# Machine-learning estimates

Calculations on the (114) surface of LiIn3Sb2S2 in P-4m2 (from the bulk band edges) with ML-r2SCAN+rVV10 yield an ionization energy of 4.8 eV.